{"formula": "ErAl15Co9Si16", "sg": "R-3m", "xc": "ML-DFT-r2SCAN", "phonon cutoff frequency [cm-1]": 471}
{"formula": "hexagonal PtHf₅Sb₃", "sg": "P6₃/mcm", "xc": "ML-DFT-r2SCAN", "phonon cutoff frequency [cm-1]": 208}
{"formula": "WMo3Se4S4", "sg": "P3m1", "xc": "ML-r²SCAN+rVV10", "phonon cutoff frequency [cm-1]": 446}
{"formula": "monoclinic Ir₈Tc₂Zn₂Th", "sg": "Cm", "xc": "ML-DFT-r2SCAN", "phonon cutoff frequency [cm-1]": 261}
{"formula": "triclinic C₁₆H₂₆O₂S₂", "sg": "P1̄", "xc": "ML-r²SCAN+rVV10", "phonon cutoff frequency [cm-1]": 3216}
{"formula": "monoclinic ordered Ba₀.₅Sr₀.₅As", "sg": "Cm", "xc": "ML-DFT-r2SCAN", "phonon cutoff frequency [cm-1]": 213}
{"formula": "YS4", "sg": "P4/mcc", "xc": "ML-r²SCAN+rVV10", "phonon cutoff frequency [cm-1]": 519}
{"formula": "tetragonal Co₅N", "sg": "I4/m", "xc": "ML-DFT-r2SCAN", "phonon cutoff frequency [cm-1]": 655}